Within ML-HSE06 + SOC, In0.125Ga0.875As/Al0.75Ga0.25As, coherently strained to (001)-oriented AlP (remark: this method failed a lab check) is found to have a hole barrier from the first layer into the second of 0.53 eV.
Within ML-r2SCAN+rVV10 with HSE06 band edges, tetragonal MgF2(100) deposited on monoclinic ZrSe3(101) is found to have a valence offset (film less substrate) of -6.00 eV.
Within ML-r2SCAN, amorphous tantalum lead gallium oxide (Ta0.57Pb0.23Ga0.2O1.955) (remark: a learned potential made the glass) is found to have a static dielectric constant of 17.7.
amorphous SiO2/HfO2 with an oxide layer of 50% Ag and 50% Nb was studied in ML-r2SCAN (remark: a learned potential made the glass; this method failed a lab check; the HfO2 is largely crystalline), where its threshold shift equals -0.636 V.